Calculated results with some random noise added

Compound, Symmetry, System, Functional, Remark, Result
β-Ga2O3, C2/m, In_Ga-H_i pair, approximate HSE06, -, binding energy (positive if they attract) (In_Ga(0) + H_i(+1) → In_Ga–H_i(+1)) -0.05 eV
zinc-blende GaP, F-43m, "extra, interstitial H atom beside the P vacancy", approximate HSE06, v_P–H_i can rearrange into a lower defect; v_P can rearrange into a lower defect, binding energy (positive if they attract) (v_P(+1) + H_i(+1) → v_P–H_i(+2)) 1.53 eV
bixbyite Y2O3, -, complex of interstitial O and interstitial O, approximate HSE06, -, binding energy for all-neutral constituents 0.13 eV
rutile GeO2, -, Al replacing a Ge atom paired with Ga at a Ge site, approximate HSE06, the host may rearrange around Al_Ge–Ga_Ge(+1), binding energy evaluated at the valence band's top 0.13 eV
4H-SiC, P63mc, substitutional nitrogen on the carbon sublattice next to an O_i interstitial, approximate HSE06, -, charge-conserving binding energy for N_C(+1) + O_i(-2) → N_C–O_i(-1) 1.23 eV
HfZrO4, Pc, "Ti occupying one Hf site as a nearest neighbour of one Al atom in place of a host Hf atom, an ordered alloy", approximate HSE06, Al_Hf–Ti_Hf can rearrange into a lower defect, binding energy for Al_Hf(0) + Ti_Hf(0) → Al_Hf–Ti_Hf(0) -0.06 eV
bixbyite In2O3, Ia-3, zinc substituting for indium beside germanium at an indium site, approximate HSE06, -, energy gain upon Ge_In(+1) + Zn_In(-1) → Ge_In–Zn_In(0) 0.31 eV
zinc-blende ZnTe, -, Cl-on-Te substitution and an empty Te lattice site side by side, approximate HSE06, v_Te can rearrange into a lower defect, binding energy (Fermi level at the valence band's top) -0.7 eV
w-AlN, -, Zn_Al substitution beside a Ca atom occupying an Al site, approximate HSE06, -, binding energy (positive if they attract) (Fermi level at mid-gap) -0.73 eV
wurtzite GaN, P63mc, interstitial H atom with the F-on-N substitution as its nearest neighbour, approximate HSE06, -, binding energy of the +3 complex -0.3 eV
bulk 2H-MoS2, -, F replacing a S atom beside C in place of one S atom, approximate HSE06, -, energy released by the reaction C_S(-1) + F_S(-1) → C_S–F_S(-2) 0.81 eV
monoclinic HfO2, P21/c, nearest-neighbour pair of N occupying one O site and H at an interstitial site, approximate HSE06, the host may rearrange around N_O–H_i(+5); N_O–H_i(+5) may not be converged, charge-conserving binding energy for N_O(+4) + H_i(+1) → N_O–H_i(+5) -1.01 eV
"crystalline InGaZnO4, with Ga and Zn ordered in rows", -, first-neighbour pair formed by Li substituting for Zn and Al at a site normally held by Ga, approximate HSE06, -, binding energy (positive if they attract) (Al_Ga(0) + Li_Zn(-1) → Al_Ga–Li_Zn(-1)) -0.5 eV
α-Al2O3, -, complex of Ca at an Al site and a Hf atom occupying an Al site, approximate HSE06, -, binding energy (positive if they attract) (Ca_Al(+1) + Hf_Al(+1) → Ca_Al–Hf_Al(+2)) 0.16 eV
rock-salt MgO, -, complex of N replacing an O atom and a vacancy on the O site, approximate HSE06, -, fixed-charge binding energy for N_O(0) + v_O(+2) → N_O–v_O(+2) 0.11 eV
litharge-type SnO, -, K_Sn-Na_Sn pair, approximate HSE06, -, binding energy (positive if they attract) (Fermi level at the conduction band's bottom) -0.15 eV